Task: estimate the ML-r²SCAN result for NiPt8 intermetallic (space group #139) (remark: without LO-TO splitting).
Answer: highest phonon wavenumber at q = 0 (without LO–TO splitting) 194 cm^-1

Task: estimate the ML-r2SCAN+rVV10 result for a-(TiO2)0.701(Al2O3)0.273(Ta2O5)0.026 (remark: a learned potential made the glass).
Answer: formation energy -3.26 eV atom⁻¹

Q: What does ML-r²SCAN give for amorphous Zn42Se36Ge16As6 oxide (remark: a learned potential made the glass)?
A: The DC dielectric constant is 9.8.

Task: estimate the ML-r²SCAN result for Y6Nb6Si18Pd10W3 (space group #12).
Answer: bulk modulus B 165 GPa

Q: What does ML-r²SCAN give for the (001) surface of NbCu (space group P4/nmm)?
A: The surface energy γ is 1.97 J m-2.

Task: estimate the ML-GGA-PBEsol result for Fe18Si8B3C2 (space group #121).
Answer: room-temperature resistivity 101 μΩ·cm

Task: estimate the ML-r²SCAN result for the (001) surface of TaMo5N9 (space group Cm).
Answer: surface energy γ 2.09 J m-2

Task: estimate the ML-HSE06 + spin-orbit coupling result for Si0.90625Sn0.09375/Al0.125Ga0.875As0.8125Sb0.1875 on GaAs(001) (remark: this method failed a lab check).
Answer: valence band offset ΔEv (positive if lower in Al0.125Ga0.875As0.8125Sb0.1875) -0.16 eV